Learned estimates of DFT results (not first-principles results).

Calculations on Dy₃Ag₃Bi₄ (411) (space group I4̄3d) with ML-r2SCAN (remark: 4f levels left out) yield a valence band maximum below the vacuum level of 4.3 eV.
Calculations on the AlSb/AlGaSb (Al content 62.5%) interface (substrate: GaSb(110)) with ML-HSE06+SOC (remark: this method failed a lab check) yield a barrier height for electrons going from the first layer to the second layer of 0.0 eV.
Calculations on Ag₃MgNbO₅ (space group P1̄) with ML-r2SCAN+U yield an estimated VBM–CBM gap of 1.5 eV.
With ML-r2SCAN+rVV10, we obtain for Fm-3m NaCl(110) on Pna21 MgSiN2(010) (remark: this method failed a lab check) a work per unit area to separate the interface into two free surfaces of 0.7 J/m^2.
With ML-r2SCAN, we obtain for K₂ZrTe₃O₁₂ (space group R3̄m) a hole effective mass mp* of 2.9 m0.
Calculations on Tl₃UTe₄ (010) (space group P2/c) (from the bulk band edges) with ML-r2SCAN+rVV10 yield a valence band maximum below the vacuum level of 4.7 eV.
With ML-r2SCAN+rVV10 with HSE06 band edges, we obtain for P6422 TaSi2(0001) on F-43m BP(110) (remark: this method failed a lab check) an n-type SBH of 1.3 eV.
With ML-r2SCAN+rVV10 with HSE06 band edges, we obtain for Rh(111) on WO3(010) (monoclinic tungsten trioxide structure) an n-type SBH of 0.0 eV.
With ML-r2SCAN, we obtain for Ta4Ag3Ir4C2 (space group R3m) an E_f of -0.4 eV atom⁻¹.
Calculations on Ti₄TaC₅ (space group I4/mmm) with ML-r2SCAN yield an estimated VBM–CBM gap of 0.0 eV.
With ML-r2SCAN, we obtain for Cu₄MgO₃ (space group P1̄) a bulk modulus B of 98 GPa.
Calculations on VIr₃ deposited on GaN(0001̄) with ML-r2SCAN with HSE06 band edges (remark: this method failed a lab check) yield an n-type SBH of 1.3 eV.
Calculations on Ta₂WTe (110) (space group P4/nmm) with ML-LDA yield a work function φ of 4.4 eV.
With ML-r2SCAN, we obtain for Ca12MgPd5 (space group Immm) an estimated VBM–CBM gap of 0.0 eV.
Calculations on a-Ga-As-Ge (20 at.% As and 15 at.% Ge, balance Ga) with ML-r2SCAN with HSE06's shift (remark: a learned potential made the glass; this method failed a lab check) yield an estimated Tauc gap of 0.8 eV.
With ML-r2SCAN, we obtain for SrGaSiH (space group P3m1) a hole effective mass mp* of 0.3 m0.
Calculations on non-crystalline Si-Sc-O (cation ratio Si:Sc = 84:16) with ML-HSE06 (remark: a learned potential made the glass) yield an estimated electronic band gap taking tail states into account of 5.9 eV.
With ML-r2SCAN+rVV10 with HSE06 band edges, we obtain for AlInAs₂(001) (P4̄m2) [zincblende (100)] deposited on BaPdS₂(010) (Cmcm) a barrier height for holes going from the film to the substrate of 0.9 eV.
With ML-r2SCAN with HSE06 band edges, we obtain for a chromium dopant on an iron site in Ca₂Fe₂O₅ (dicalcium ferrite) (space group Ima2) (remark: further charges may be stable) a transition level ε(1+/0) measured from the VBM of 1.6 eV.
With ML-r2SCAN+rVV10, we obtain for BaSnO₃(100) (Pm3̄m)/CaPtO₃(110) (Cmcm) (remark: this method failed a lab check) a work per unit area to separate the interface into two free surfaces of 2.2 J/m^2.
Calculations on Zr₄TiC₄ (110) (space group I4/m) with ML-r2SCAN yield a work function φ of 2.8 eV.
With ML-DD-RSH-CAM, we obtain for a cobalt dopant on a titanium site in TiO₂ (titania) (space group P2₁/c) (remark: further charges may be stable) a transition level ε(0/1−) measured from the VBM of 1.2 eV.
With ML-r2SCAN, we obtain for the amorphous SiO₂/HfO₂ interface modified by an oxide layer of 75 at.% Cs and 25 at.% Rb on a cation basis (remark: a learned potential made the glass; this method failed a lab check; the HfO2 is largely crystalline) a Vt shift of -2.19 V.
Calculations on interstitial sulfur in SrCaZn₂As₃ (space group C2/m) with an ML model of the study of a defect (r2SCAN, against HSE06's band edges) (remark: further charges may be stable) yield an energy of formation of the defect with the Fermi energy at the gap centre, in the growth limit that favours it of 2.7 eV.
Calculations on antisite selenium on the cadmium sublattice in ordered CdTe₀.₇₅Se₀.₂₅ (space group R3m) (under the most favorable growth conditions for the defect) with ML-r2SCAN+rVV10 with HSE06 band edges (remark: further charges may be stable) yield a defect formation enthalpy with the Fermi energy at midgap of 1.9 eV.
Calculations on Hf₆Pd₇Al₁₆ (space group Fm3̄m) with ML-r2SCAN, quasi-harmonic to first order yield a direction-averaged linear expansion coefficient αL(300 K) computed with the r2SCAN functional of 9 ppm/°C.
Calculations on CaMgSe₂ (space group R3̄m) with ML-GW (G₀W₀@r2SCAN) yield an estimated VBM–CBM gap of 4.1 eV.
Calculations on the LaGa₀.₇₅Sc₀.₂₅O₃/Sr₀.₅Ca₀.₅Sn₀.₂₅Ti₀.₇₅O₃ interface (substrate: LaScO₃(001)) with an ML model of a dielectric-dependent hybrid+SOC (remark: this method failed a lab check) yield a barrier height for holes going from the first layer to the second layer of 0.0 eV.
With ML-r2SCAN, we obtain for CaB2O4 (space group Pnna) a hole effective mass mp* of 3 m0.
With ML-r2SCAN, we obtain for a neutral vacant gold site in BaAu₂Ge₂ (space group P2₁/m) (Au-rich regime) an E_f of 0.9 eV.
With ML-r2SCAN+rVV10, we obtain for amorphous Y53Hf26Ta21 oxide (remark: a learned potential made the glass) a formation energy E_f of -3.7 eV atom⁻¹.
Calculations on Ba2Al3F12 (space group P-1) with ML-PBEsol+U yield a high-frequency dielectric constant of 2.4.